Surrogate-model predictions

Calculations on Bi₂Ir₂O₇(100) [Fd-3m] grown on K₂Se(110) [Fm-3m] with ML-r2SCAN+rVV10 (remark: this method failed a lab check: work of separation) yield a work of separation of 1.08 J/m².